Rough figures, taken from calculations and perturbed at random

| compound | symmetry | case | method | remark | result |
|---|---|---|---|---|---|
| monoclinic ZrO2 | - | complex of a F-on-O substitution and a Si-on-Zr substitution (F_{O}–Si_{Zr}) | approximate HSE06 | some electrons of Si_Zr(-2) may be the host's own | pair binding energy (positive if bound) for Fermi energy at the conduction band edge 0.39 eV |
| diamond-cubic Si | Fd-3m | vacancy-mediated N diffusion on the Si sublattice, charge state 0, unpaired electrons: 1 | approximate r²SCAN | The program warned of excitonic_instability at the lowest form or on the highest hop, so an electronic state may not be the lowest | migration barrier in all three dimensions 2.86 eV |
| zinc-blende AlAs | F-43m | Si on Al's site next to a vacancy of Al | approximate HSE06 | Si_Al–v_Al can rearrange into a lower defect | (+1/0) CTL above the VBM 0.45 eV |
| zincblende GaAs | F-43m | complex of a Ga antisite on the As site and a Zn-on-Ga substitution (Ga_{As}–Zn_{Ga}) | approximate HSE06 | - | pair binding energy (positive if bound) for (Ga_{As}-Zn_{Ga})• formed from Ga_{As}• + Zn_{Ga}′ + h⁺ 0.46 eV |
| tetragonal rutile SnO2 | - | complex of a N-on-O substitution and a Ta-on-Sn substitution (N_{O}–Ta_{Sn}) | approximate HSE06 | N_O–Ta_Sn(+6) may not be converged; the host may rearrange around N_O–Ta_Sn(+6); N_O(+5) can rearrange into a lower defect; N_O(+5) may not be converged; the host may rearrange around N_O(+5) | pair binding energy (positive if bound) for Fermi energy at the valence band edge -0.47 eV |
| alpha-Al2O3 | R-3c | N on O's site next to Y on Al's site | approximate HSE06 | the host may rearrange around N_O–Y_Al(+3) | (+3/+1) CTL above the VBM 1.28 eV |
| h-BN | P6_3/mmc | complex of an O-on-N substitution and the H interstitial (O_{N}–H_{i}) | approximate HSE06 | - | pair binding energy (positive if bound) for neutral pair from neutral constituents 3.99 eV |
| zinc-blende GaSb | F-43m | Be on Ga's site next to a vacancy of Ga | approximate HSE06 | - | pair binding energy (positive if bound) for (Be_{Ga}-V_{Ga})′′′ formed from Be_{Ga}′ + V_{Ga}′′ -0.3 eV |
| 4H-SiC | - | complex of an As-on-Si substitution and a Si vacancy (As_{Si}–V_{Si}) | approximate HSE06 | As_Si–v_Si can rearrange into a lower defect; v_Si can rearrange into a lower defect | pair binding energy (positive if bound) for (As_{Si}-V_{Si})′′ formed from As_{Si}• + V_{Si}′′′ 1.16 eV |
| hexagonal La2O3 | P-3m1 | Ge on La's site next to a vacancy of O | approximate HSE06 | - | pair binding energy (positive if bound) for Fermi level at the host's own trapped hole's level 0.41 eV |
| baddeleyite-type HfO2 | - | complex of a Lu-on-Hf substitution and a Si-on-Hf substitution (Lu_{Hf}–Si_{Hf}) | approximate HSE06 | - | pair binding energy (positive if bound) for (Lu_{Hf}-Si_{Hf})× formed from Lu_{Hf}′ + Si_{Hf}• 0.52 eV |
| ordered Hf0.5Zr0.5O2 | Pc | Ta-on-Hf substitution (Ta_{Hf}), ordered alloy phase | approximate HSE06 | - | (+1/0) CTL above the VBM 4.66 eV |